Machine-learning estimates, not calculations

[ML-HSE] GaSb, F_{i}-P_{Sb} associate: binding energy (positive if they attract) (between neutral defects) = 0.2 eV
[estimated HSE] monoclinic HfO2 (space group P2_1/c, No. 14), K_{i}-Lu_{Hf} associate (remark: shallow levels aren't counted): transition level above valence band (0/-2) = 5.68 eV
[ML-predicted HSE] cubic Sc2O3, Cu_{i}-Sn_{Sc} associate: binding energy (positive if they attract) (Sn_Sc(+1) + Cu_i(+3) → Sn_Sc–Cu_i(+4)) = -0.79 eV
[surrogate HSE] beta-Ga2O3 (space group C2/m, No. 12), Na_{i}-K_{Ga} associate (remark: shallow levels aren't counted): transition level above valence band (+1/0) = 1.1 eV
[ML-predicted HSE] hexagonal La2O3 (space group P-3m1), Ti on La's site next to Y on La's site: binding energy (positive if they attract) (Ti_La(-1) + Y_La(0) → Ti_La–Y_La(-1)) = 0.13 eV
[ML-predicted HSE] sphalerite (ZnS), Zn_{S}-Y_{Zn} associate: binding energy (positive if they attract) (Y_Zn(+1) + Zn_S(-1) → Y_Zn–Zn_S(0)) = 1.14 eV
[ML-predicted HSE] Ge, F_{i}-Cl_{i} associate: binding energy (positive if they attract) (between neutral defects) = 1.44 eV
[ML-predicted HSE] GaAs, Ge_{Ga}-As_{Ga} associate: binding energy (positive if they attract) (between neutral defects) = 0.08 eV
[ML-HSE] cubic C (space group Fd-3m, No. 227), Co_{i}-Be_{C} associate: binding energy (positive if they attract) (Be_C(0) + Co_i(+1) → Be_C–Co_i(+1)) = 2.59 eV
[estimated HSE] theta-Al2O3, Cl_{i}-Mg_{Al} associate: binding energy (positive if they attract) (Mg_Al(-1) + Cl_i(0) → Mg_Al–Cl_i(-1)) = 0.49 eV
[ML-HSE] wurtzite GaN (space group P63mc), Re on Ga's site next to Y on Ga's site: binding energy (positive if they attract) (Re_Ga(+2) + Y_Ga(0) → Re_Ga–Y_Ga(+2)) = 0.2 eV
[ML-predicted HSE] cubic Cu2O (space group Pn-3m, No. 224), F_{i}-Ca_{Cu} associate: binding energy (positive if they attract) (Ca_Cu(+1) + F_i(-1) → Ca_Cu–F_i(0)) = 1.2 eV
[surrogate HSE] zinc-blende BAs (space group F-43m, No. 216), boron-vacancy-assisted migration of boron-site calcium, net charge -4: migration barrier = 4.02 eV
[surrogate HSE] Si, diffusion of interstitial titanium, singly negative: migration barrier = 1.79 eV
[ML-HSE] zinc-blende SiGe, Pd_{Si}-Fe_{Ge} associate, ordered alloy: binding energy (positive if they attract) (Fermi level at mid-gap) = 0.74 eV
[estimated HSE] cassiterite (SnO2), Cl_{i}-Lu_{Sn} associate (remark: shallow levels aren't counted): transition level above valence band (+1/0) = 0.78 eV
[ML-r²SCAN] 4H-SiC (space group P6_3mc, No. 186), silicon-vacancy-assisted migration of silicon-site scandium, singly negative: migration barrier = 4.24 eV
[estimated HSE] rutile GeO2 (space group P42/mnm), La on Ge's site next to Mg on Ge's site: binding energy (positive if they attract) (La_Ge(-1) + Mg_Ge(0) → La_Ge–Mg_Ge(-1)) = 1.39 eV
[ML-predicted HSE] monoclinic ZrO2 (space group P21/c), P on Zr's site next to interstitial Ni: binding energy (positive if they attract) (P_Zr(-1) + Ni_i(0) → P_Zr–Ni_i(-1)) = 1.37 eV
[ML-predicted HSE] CuAu-I ordered InGaAs2 (space group P-4m2, No. 115), Sb_{In}-F_{As} associate, ordered alloy (remark: shallow levels aren't counted): transition level above valence band (+2/0) = 0.44 eV
[ML-predicted HSE] monoclinic InGaZnO4 (space group P2/m, No. 10), Zr_{In}-Zr_{In} associate, ordered alloy: binding energy (positive if they attract) (between neutral defects) = -0.07 eV
[ML-predicted HSE] ZrSiO4 (space group I41/amd), Ge on Si's site next to interstitial Si: binding energy (positive if they attract) (Ge_Si(0) + Si_i(+4) → Ge_Si–Si_i(+4)) = 0.44 eV
[estimated HSE] 2H-WSe2, N_{i}-Cd_{W} associate: binding energy (positive if they attract) (Cd_W(-2) + N_i(+1) → Cd_W–N_i(-1)) = 1.73 eV
[ML-estimated HSE] GaP, Si_{P}-Al_{Ga} associate: binding energy (positive if they attract) (Al_Ga(0) + Si_P(-1) + h⁺ → Al_Ga–Si_P(0)) = -0.04 eV